Estimated by a model fitted to DFT

Crystal; System; Method; Result
polar orthorhombic HfO2; Cu_i interstitial beside Ag substituting for Hf; ML-estimated HSE06; pair binding energy at total charge +3 0.5 eV
zinc-blende GaAs; Te in place of one As atom next to a Cl_i interstitial; ML-estimated HSE06; binding energy with the Fermi level at the valence band's top -0.22 eV
hexagonal GaN; first-neighbour pair formed by F at an interstitial site and one Se atom in place of a host N atom; ML-predicted HSE06; binding energy for all-neutral constituents 3.19 eV
monoclinic gallia; complex of Li at the Ga position and vanadium in an interstitial position; estimated hybrid DFT (HSE06); binding energy of the complex (Fermi level at the conduction band minimum, positive means attraction) 1.49 eV